These calculated values have been blurred a little, so none is exact.

The approximate r²SCAN prediction for the impurity energy on the As sublattice in the first atomic plane of In₀.₂₅Ga₀.₇₅As, referenced to the principal interfacial site of the In₀.₂₅Ga₀.₇₅As/GaAs(001) heterostructure with an interfacial As atom replaced by Se (1.56×10¹⁴ cm⁻²) is 0.0 eV.
This section concerns a pair made of Be incorporated on the Ga sublattice and Mn incorporated on the Ga sublattice in gallium(III) nitride, whose binding energy (neutral defects, > 0 is attractive) in approximate HSE06 is about 1.75 eV.
Note that the approximate r²SCAN+rVV10 work of separation (WoS) for P42/nmc HfO2(100) on Cmc21 Ge2ON2(110) is 2.35 J m-2.
The entry for Sc on Hf's site next to Sr on Hf's site in HfZrO4 (Pc, an ordered alloy) (remark: the host may rearrange around Sc_Hf–Sr_Hf(+1); the host may rearrange around Sr_Hf(+1)) records the approximate PBE0 binding energy (Sc_Hf× + Sr_Hf• -> (Sc_Hf-Sr_Hf)•, > 0 is attractive) as 0.9 eV.
For reference, the approximate r²SCAN solute-vacancy binding energy (positive = attractive) for Rh-vacancy-assisted migration of Rh-site Nb in rhodium metal is 0.04 eV.
Modelling O in place of P at the interface of In0.5Al0.5P on In0.5Ga0.5P(001) (1.55×10¹⁴ per cm²) with approximate r²SCAN, one finds that the impurity energy on the P sublattice in the first atomic plane of In₀.₅Ga₀.₅P, referenced to the principal interfacial site is about 0.39 eV.
For reference, the approximate r²SCAN+rVV10 unrelaxed work of separation W_sep for MoSi₂N₄ monolayer in contact with Ir(100) is about 0.16 J m-2.
The approximate PBE0 binding energy (Hᵢ′ + Hᵢ′ -> (Hᵢ-Hᵢ)′′, > 0 is attractive) for a pair made of H in an interstitial position and H in an interstitial position in beta-silicon nitride (P6₃/m, hexagonal) is about -0.4 eV.
Approximate r²SCAN+rVV10 with HSE06 band edges valence band lineup (film measured from the substrate) for P-3m1 CaMg2Bi2(0001) on P63mc CdS(0001)A: 2.44 eV.
Our approximate r²SCAN estimate of the unrelaxed work of separation for Mn/HfO₂ (remark: a learned potential made the glass) is about 3.5 J m-2.
Next is substitutional As on Si site 1 (2 Ge and 2 Si neighbors) in layer 1 of the a-Ti₀.₅₀(Si,Ge)0.50/Si₀.₅Ge₀.₅ interface (sample 12), where approximate r²SCAN (Ansatz, unrelaxed) puts the electron SBH shift at -0.46 eV.
In approximate HSE06, the migration energy along [1 1̄ 1] associated with Cl migration by the interstitial mechanism in Y3Al5O12 (Ia-3d, garnet, charge -1) (remark: In r2SCAN a form with the displaced host atom further from the guest, or the host further rearranged, lies up to 0.7 eV below the lowest compact form) is 0.88 eV.
The approximate r²SCAN functional places the binding energy (Nb_Sn• + Zn_Sn′′ -> (Nb_Sn-Zn_Sn)′, > 0 is attractive) for Nb on Sn's site next to Zn on Sn's site in rutile SnO2 (P42/mnm) at about 1.8 eV.
